Approximate values: calculated results with some random noise added.

The table lists the approximate r2SCAN ΔE vs. main interface site (Si site, atomic layer 1 of Si) for the GaP/Si(001) heterojunction with B replacing an interfacial Si atom (1.69 x 10^14 cm^-2) as 0.21 eV.
The approximate r2SCAN prediction for the binding energy E<sub>b</sub> (isolated defects minus complex) for Be<sub>Al</sub> (q = -1) + V<sub>Al</sub> (q = -2) ⇌ (Be<sub>Al</sub>–V<sub>Al</sub>) (q = -3) of a pair made of a substitutional Be impurity at the Al site and an Al vacancy (Be<sub>Al</sub>–V<sub>Al</sub>) in AlN (remark: Be_Al–v_Al can rearrange into a lower defect; v_Al can rearrange into a lower defect) is about -0.51 eV.
For monolayer arsenene stacked on monolayer BiClTe (remark: this method failed a lab check: barrier for holes), the approximate r2SCAN+rVV10 with HSE06 band edges ΔE<sub>v</sub> (BiClTe relative to arsenene) is about -0.25 eV.
Based on approximate r2SCAN, the energy barrier for three-dimensional migration for migration of the vanadium interstitial in garnet Al<sub>5</sub>Y<sub>3</sub>O<sub>12</sub> (q=+2, unpaired electrons: 3) is estimated at about 1.0 eV.
Question: For monolayer TiNBr stacked on monolayer MoSeS (remark: this method failed a lab check: barrier for holes), what is the ΔE<sub>v</sub> (MoSeS relative to TiNBr) in approximate r2SCAN+rVV10 with HSE06 band edges? Answer: 1.1 eV.
Q: What is the approximate r2SCAN interface segregation energy with respect to a bulk-like site in GaAs for substitutional Sc on the Al or Ga site at the AlAs/GaAs(001) heterointerface (0.78 x 10^14 cm^-2)? A: about -0.14 eV.
With approximate r2SCAN+rVV10 with HSE06 band edges, the n-SBH for single-layer PtS<sub>2</sub> contacted by Sb(01-12) (remark: this method failed a lab check: a barrier's change between two contacts, against spectra) is about 1.13 eV.
The value we adopt for the approximate HSE06 binding energy E<sub>b</sub> (isolated defects minus complex) for p-type limit, E<sub>F</sub> = E<sub>v</sub> of a pair made of a substitutional Ga impurity and a substitutional P impurity (Ga<sub>Si</sub>–P<sub>Si</sub>) in Si is 0.78 eV.
For a SrGeO<sub>3</sub>/KTaO<sub>3</sub> heterostructure, strained to SrTiO<sub>3</sub> (001) (remark: this method failed a lab check: barrier for electrons), the ΔE<sub>c</sub> (KTaO<sub>3</sub> relative to SrGeO<sub>3</sub>) at the approximate dielectric-dependent hybrid + spin-orbit coupling level of theory is 1.09 eV.
The short answer is that the approximate r2SCAN solute segregation energy ΔE<sub>seg</sub> referenced to a bulk-like site in Ge for Si<sub>0.5</sub>Ge<sub>0.5</sub> on Ge(001) with a substitutional As impurity (Ge or Si site) at the interface (1.55 x 10^14 cm^-2) (remark: the alloy is an ordered stand-in) is about -0.2 eV.
For a system consisting of substitutional Sc on the Al or Ga site at the AlN/GaN(0001) heterointerface (2.85 x 10^14 cm^-2), the approximate HSE06 interface segregation energy with respect to a bulk-like site in AlN is 0.1 eV.
The approximate HSE06 prediction for the metastable (+3/+2) level's depth below the conduction band minimum of an oxygen divacancy (V<sub>O</sub>–V<sub>O</sub>) in alpha-quartz SiO<sub>2</sub> (remark: v_O–v_O(+2) may not be converged) is 6.57 eV.
